Estimated by a model fitted to DFT

Calculations on Pm-3m VIr3 (100) with a P42/n Zr3Si (100) overlayer with ML-predicted r²SCAN+rVV10 yield a separation work of 5.2 J/m2. With ML-predicted r²SCAN+rVV10, we obtain for P-6m2 ZrTe(10-10) on I4/mcm Ta2B(001) a separation work of 2 J/m2. With ML-predicted r²SCAN+rVV10, we obtain for R-3m Ba3V2O8 (01-12) with a P42/mnm ZnF2 (100) overlayer a separation work of 1.3 J/m2. Calculations on R-3 SbI3 (01-12) with a Fm-3m CaF2 (110) overlayer with ML-predicted r²SCAN+rVV10 yield a separation work of 0.3 J/m2.